Approximate values: calculated results with some random noise added.

As for the Sn_Si–V_Si complex in alpha-quartz SiO2 (#154) (remark: Sn_Si–v_Si(-1) can rearrange into a lower defect; Sn_Si–v_Si(-2) can rearrange into a lower defect; Sn_Si–v_Si(-2) may not be converged; Sn_Si–v_Si can rearrange into a lower defect), the double acceptor level (-1/-2) above Ev with approximate HSE06 comes out at 4.6 eV.
Q: What is the approximate r2SCAN transition level (-1/-3) above Ev for Al on Zr's site next to Ge on Zr's site in monoclinic ZrO2 (P21/c)? A: about 2.60 eV.
For the Al_Hf–W_Hf complex in monoclinic ordered Hf0.5Zr0.5O2 (#7, compositionally ordered alloy), the donor level (+1/0) above Ev at the approximate HSE06 level of theory is 2.81 eV.
For N on O's site next to N on O's site in rhombohedral LaAlO3 (R-3c), the triple donor level (+3/+2) above Ev expected from approximate PBE0 is about 1.70 eV.
For a system consisting of Mg on Al's site next to a vacancy of Al in wurtzite AlN (P63mc) (remark: Mg_Al–v_Al(+2) can rearrange into a lower defect; the host may rearrange around Mg_Al–v_Al(+2); Mg_Al–v_Al can rearrange into a lower defect), the approximate HSE06 transition level (+2/0) above Ev is about 0.63 eV.
For reference, the approximate HSE06 transition level (+2/0) above Ev for the Si_Y–H_i complex in cubic Y2O3 is 3.68 eV.
Entry for Al on Si's site next to interstitial F in α-quartz SiO2 (P3221) (remark: Al_Si–F_i can rearrange into a lower defect): approximate PBE0 double acceptor level (-1/-2) above Ev = 4.29 eV.
As for Sr on Hf's site next to a vacancy of O in monoclinic HfO2 (P21/c), the double acceptor level (-1/-2) above Ev with approximate r2SCAN comes out at about 4.44 eV.
In this work, the transition level (+3/+1) above Ev for a vacancy of O next to interstitial H in anatase TiO2 (I41/amd) (remark: the atom fills the vacancy) at the approximate r2SCAN level is about 2.02 eV.
The value we adopt for the approximate HSE06 acceptor ionization energy (0/-1) of the B_Al–Y_Al complex in AlN is about 5.0 eV.
System: the Ca_Al–Sc_Al complex in AlN; functional: approximate HSE06; donor level (+1/0) above Ev: about 0.52 eV.
The donor level (+1/0) above Ev obtained with approximate r2SCAN for the Sc_Si–O_i complex in 4H-SiC (#186) is 0.42 eV.
For the P_Ge–P_Si complex in zincblende Si0.5Ge0.5 (compositionally ordered alloy) (remark: P_Ge–P_Si(+2) can rearrange into a lower defect; P_Ge–P_Si can rearrange into a lower defect), approximate r2SCAN gives the double donor level (+2/+1) above Ev as about 0.1 eV.
The approximate PBE0 result for the transition level (+2/0) above Ev of the N_O–Ta_Hf complex in monoclinic ordered Hf0.5Zr0.5O2 (#7, compositionally ordered alloy) is about 1.67 eV.
Here the transition level (0/-2) above Ev for the Al_Hf–Sc_Hf complex in monoclinic HfO2 (remark: the host may rearrange around Al_Hf–Sc_Hf(0)) is given by approximate HSE06 as about 2.3 eV.
Checked the approximate PBE0 transition level (0/-2) above Ev for Al on Ga's site next to interstitial O in InGaZnO4 (P2/m, an ordered alloy) and got about 3.27 eV.
